Approximate values from a learned model (not simulated directly).

When the junction between β-AlGaO₃ and β-Al₁.₅In₀.₂₅Ga₀.₂₅O₃ on a (001) β-Al₀.₇₅Ga₁.₂₅O₃ substrate is calculated with an ML model of a dielectric-dependent hybrid with spin–orbit coupling (remark: this method failed a lab check), the CBO (β-Al₁.₅In₀.₂₅Ga₀.₂₅O₃ relative to β-AlGaO₃) is -0.08 eV.
When tetragonal Y₈Ti [I4/mmm] is calculated with ML-r²SCAN, the K0 is 40.6 GPa.
When a Ce(001) coating on LiF(110) is calculated with ML-r²SCAN+rVV10 with HSE06 band edges, the n-SBH is 4.16 eV.
We ran ML-r²SCAN on Lu2SiC [P63/mmc] and found that its ħω_p (r²SCAN) is 4.49 eV.
We ran ML-r²SCAN on the (102) surface of Th3SnO4 [P4/mmm] and found that its workfunction is 2.76 eV.
When rhombohedral GaRhSrBa [R3m] is calculated with ML-r²SCAN+rVV10, the K0 is 23.0 GPa.
We ran ML-HSE on trigonal Ba₄Sb₂O₉ [P3̄c1] and found that its formation energy from the elements is -2.22 eV atom⁻¹.
When non-crystalline Si-Mg-Ti-O (cation ratio Si:Mg:Ti = 81:13:6) is calculated with ML-r²SCAN (remark: a learned potential made the glass), the estimated Eg (with band tails) is 3.30 eV.
When the Cu₂ZnSnSe₄(100)/SnO(001) interface is calculated with ML-r²SCAN+rVV10 (remark: this method failed a lab check), the work per unit area to separate the interface into two free surfaces is 0.34 J m-2.
We ran ML-r²SCAN+rVV10 on triclinic C₉H₈ClNO₃ [P1̄] and found that its electron effective mass m* is 6.5 mₑ.
When a Va_N× center in tetragonal AuVHf₂N [P4/mmm] (N-rich limit) is calculated with ML-r²SCAN, the formation energy is 4.28 eV.
We ran ML-r²SCAN+rVV10 with HSE06 band edges on R3m BaTiO3(11-20) on Pn-3m Cu2O(110) and found that its VBO (BaTiO₃ relative to Cu₂O) is -2.50 eV.
We ran ML-r²SCAN+D3 on non-crystalline As-Sn-Si-Sb (15 at.% Sn, 6 at.% Si and 3 at.% Sb, balance As) (remark: a learned potential made the glass) and found that its estimated E_gap (excl. tail states) is 1.29 eV.
We ran ML-r²SCAN+rVV10 on monolayer phosphorene on VTe2 and found that its unrelaxed work of separation W_sep is 0.30 J m-2.
We ran ML-r²SCAN+rVV10 on the (100) surface of Ta5Ga3 [I4/mcm] and found that its workfunction is 4.10 eV.
When the (010) face of orthorhombic AuNi₂Ho₂ [Cmmm] is calculated with an ML model of the study of adsorption in HSE06+D4 (starting from r²SCAN's structures), the E_ads of OH (HSE06+D4) is -1.91 eV.
When triclinic Co₃Mn₅MgSb₂O₂₀ [P1] is calculated with ML-r²SCAN+U, the formation energy from the elements is -1.67 eV atom⁻¹.
We ran ML-r²SCAN on amorphous SiO2/HfO2 with an oxide layer of 50% In and 50% Pm (remark: a learned potential made the glass; this method failed a lab check; the HfO2 is largely crystalline) and found that its ΔVT is -0.360 V.
We ran an ML model of the study of adsorption in HSE06 (starting from r²SCAN's structures) on the (0001) surface of Pd6S [P-31c] and found that its DFT-HSE06 adsorption energy of atomic hydrogen is -0.87 eV.
When amorphous SiO2/HfO2 with an oxide layer of 75% B and 25% Tl is calculated with ML-r²SCAN (remark: a learned potential made the glass; this method failed a lab check; the HfO2 is largely crystalline), the ΔVT is -0.649 V.
We ran ML-r²SCAN+rVV10 with HSE06 band edges on Sr₂In₂O₅(100)/ZnSnSb₂(110) and found that its VBO (Sr₂In₂O₅ relative to ZnSnSb₂) is -1.34 eV.
When the (112̄1) face of hexagonal MoCrN₂ [P6₃/mmc] is calculated with ML-r²SCAN, the surface energy is 2.34 J m-2.
When orthorhombic TiGa₂O₂ [P2₁2₁2] is calculated with ML-HSE, the estimated electronic band gap is 0.00 eV.
When the (111) face of cubic RhAc₃O₆ [Ia3̄] is calculated with ML-r²SCAN+rVV10, the surface energy is 0.82 J m-2.
We ran an ML model of the study of adsorption in HSE06+D4 (starting from r²SCAN+rVV10's structures) on the (100) surface of Ir2Ge8P7Te3 [Cm] and found that its energy change on oxygen adsorption using the HSE06 hybrid functional with Grimme's D4 dispersion is 0.51 eV.
We ran ML-r²SCAN on the (010) face of monoclinic MgBiKS₃ [P2₁/m] and found that its ionization potential is 4.94 eV.
We ran ML-r²SCAN+U on the Sc–Co antisite pair in monoclinic CoScO₄ [C2/m] (charge: 0) and found that its close anti-site pair energy is 1.23 eV.
We ran ML-r²SCAN with HSE06 band edges on Pt5Ga3 on AlN(0001) (remark: this method failed a lab check) and found that its n-SBH is 3.10 eV.
We ran ML-r²SCAN+rVV10 on Ba3Ge5W [P31m] and found that its K0 is 46.9 GPa.
We ran ML-r²SCAN+rVV10 on monoclinic Cs₂GeSbOS₃I [P2₁] and found that its electron effective mass m* is 1.06 mₑ.
When the interface between crystalline W₃YN₄ and ZrO₂ is calculated with ML-r²SCAN (remark: a learned potential made the glass; this method failed a lab check), the Φm,eff is 3.80 eV.
We ran ML-r²SCAN on Sr2Cl2S5 [P21/c] and found that its electron effective mass m* is 1.37 mₑ.